According to ML-r2SCAN+U, NiCo2Hf3(PO4)6 (P1) has a hole eff. mass of 17.7 m_0.
According to ML-r2SCAN+rVV10 with HSE06 band edges, Pm-3m BaZrO3(100) on P63/mmc MoTe2(0001) has a hole barrier from BaZrO3 into MoTe2 of -1.19 eV.
At the ML-r²SCAN level, HfTi3VGa (Pmma) shows a ħω_p of 2.02 eV.
At the ML-r²SCAN level, the (0001) surface plane of LaCdPSe (P3m1) shows an ionization potential of 5.59 eV.
According to ML-r²SCAN, La3Ti4Al10Ga5 (Pmmm) has an estimated band gap of 0.00 eV.
At the ML-r2SCAN+rVV10 level, glassy W0.51Sn0.4In0.09Ox (remark: a learned potential made the glass) shows a mass density of 6.16 g/cm^3.
At the ML-r2SCAN+rVV10 with HSE06 band edges level, a titanium nitride (100) contact to single-layer hafnium diselenide (remark: this method failed a lab check) shows an electron injection barrier of 0.14 eV.
According to ML-r2SCAN+U, SrCr3MoO8 (P321) has an estimated band gap of 1.67 eV.
According to ML-r2SCAN+rVV10, amorphous Hf57N26Mg17 oxynitride with 33% N (remark: a learned potential made the glass) has an energy of formation ΔEf of -2.64 eV per atom.
According to ML-r²SCAN, Mg2Co5SiAs2 (P4/mbm) has an elastic shear modulus of 82 GPa.
At the ML-r²SCAN level, glassy In–As–Se (16 at.% In, 28 at.% As and 56 at.% Se) (remark: a learned potential made the glass) shows a static k value of 15.8.
According to ML-r²SCAN, the (113) surface plane of C7H3F3O2 (P21/c) (from the bulk band edges) has an ionization potential of 6.28 eV.
At the ML-r²SCAN level, a dilute Al solute in Ag (Fm-3m) shows a solution energy relative to the elemental solute of -0.16 eV.
According to ML-r2SCAN+rVV10, GeAs2S7 (C2) has an elastic shear modulus of 10.2 GPa.
According to ML-HSE06 + SOC, the In0.5625Al0.1875Ga0.25As0.75Sb0.25/Hg0.0625Zn0.8125Cd0.125Te heterojunction, coherently strained to (001)-oriented InAs (remark: this method failed a lab check) has an electron barrier from In0.5625Al0.1875Ga0.25As0.75Sb0.25 into Hg0.0625Zn0.8125Cd0.125Te of 1.00 eV.
At the ML-PBEsol level, Na2CeNpN4 (P2/m) shows a low-frequency dielectric constant of 29.6.
According to ML-r²SCAN, the (10-1) surface plane of CoCr3(PO4)4 (Pm) has a surface energy of 0.86 J/m2.
According to ML-r2SCAN+rVV10, glassy La0.72Zr0.2K0.08Ox (remark: a learned potential made the glass) has an energy of formation ΔEf of -3.61 eV per atom.
At the ML model of a dielectric-dependent hybrid + SOC level, the PbTixGe1−xO3 (x = 0.25)/sodium antimonate heterojunction, coherently strained to (001)-oriented PrScO3 (remark: this method failed a lab check) shows a hole barrier from PbTi0.25Ge0.75O3 into NaSbO3 of 1.39 eV.
At the ML-r2SCAN+rVV10 level, LaSb2Mo6Se2O15 (I4/mmm) shows a ħω_p of 1.71 eV.
According to ML-r2SCAN+rVV10, the (21-30) surface plane of TlNb6Te3S5 (P-6) has a surface energy of 1.00 J/m2.
At the ML-r2SCAN+rVV10 level, a titanium(0001) contact to single-layer germanium selenide shows an unrelaxed interfacial cleavage energy of 5.00 J/m2.
According to ML-r²SCAN, Al4Zn2InSi5N13 (P-42m) has an elastic shear modulus of 127 GPa.
According to ML-r²SCAN, RaAgAuCS4 (C2) has an ε_elec from r2SCAN of 5.50.